- HfTa$_2$Sn (P2$_1$/m, monoclinic): ML-DFT-r2SCAN reflectance (550 nm) 50.2 %
- V$_2$Fe$_3$Ir$_4$ (C2/m, monoclinic): ML-DFT-r2SCAN states at Fermi level with spin-orbit coupling 0.78 per eV per atom
- Sc6Mg5Cu (Cmmm): ML-DFT-r2SCAN spin polarisation at Fermi level 3 %
- Sc20Cu3NiBi6Rh3 (R3m): ML-DFT-r2SCAN (remark: probably metallic, and in good metals electrons carry most of the heat) minimum lattice thermal conductivity 0.665 W/(m K)
- YAuSnO3 (P-62m): ML-r²SCAN+rVV10 shifted to the HSE06 gap refractive index at 589 nm (along c) 2.54
- NaCeAgS$_3$ (P2$_1$/m, monoclinic): ML-r²SCAN shifted to the HSE06 gap birefringence at 589 nm 0.69
- Sc$_4$Zn$_3$CuPd$_4$ (I$\bar{4}$m2, tetragonal): ML-DFT-r2SCAN width of hyperbolic range 0.000 eV
- RbO(011) on CdTe(111)B, coincidence cell 2: ML-r²SCAN+rVV10 with HSE06 band edges conduction offset (film less substrate) 2.42 eV